These calculated values have been blurred a little, so none is exact.

For Ge on Ga's site next to Sn on Ga's site in beta-Ga2O3 (C2/m), approximate hybrid DFT (HSE06) gives the binding energy of the complex (positive if bound) for neutral defects as about -0.08 eV.
In this work, the transition level ε(0/+) measured from the VBM for a defect pair of an interstitial hydrogen atom and substitutional lanthanum on the hafnium site in polar orthorhombic HfO₂ (Pca2₁, #29) at the approximate hybrid DFT (HSE06) level is 0.2 eV.
With exchange and correlation described by approximate DFT (r2SCAN), the migration energy along [0 0 1] for Sn migration by the interstitial mechanism in Si3N4 (P63/m, β-phase, charge +2) is about 0.71 eV.
If you need the free energy of grain boundary segregation for Be in Cu at 400 K, approximate DFT (r2SCAN) gives -0.5 eV.
Approximate DFT (r2SCAN) | Co alloyed with B (T = 700 K) | free energy of grain boundary segregation | about -2.45 eV
In approximate DFT (r2SCAN), the mean segregation energy ΔE_seg per point defect associated with the Σ5(210) grain boundary of Rh doped interstitially with B at site 1 is about -0.75 eV.
Note on a defect pair of substitutional zinc on the gallium site and substitutional carbon on the oxygen site in β-Ga₂O₃ (C2/m, #12): metastable transition level ε(2+/3+) measured down from the CBM with approximate hybrid DFT (HSE06) is 0.3 eV.
Question: For Sn substituting for Al, Ga or In at the In₀.₅Al₀.₅As/In₀.₅Ga₀.₅As(001) interface (1.44·10¹⁴ at./cm²), what is the ΔE_seg (In₀.₅Ga₀.₅As bulk → interface) in approximate DFT (r2SCAN)? Answer: about 0.02 eV.
Based on approximate r2SCAN+rVV10 with HSE06 band edges, the band offset CBM(YInO₃) − CBM(ZrS₂) for the h-YInO₃(112̄0)/trigonal ZrS₂(0001) interface is estimated at about 1.9 eV.
Within the approximate DFT (r2SCAN) approximation, the 3D migration energy E_m (upper bound) for C migration by the interstitial mechanism in HfO2 (P21/c, monoclinic, charge -2) takes the value 2.34 eV.
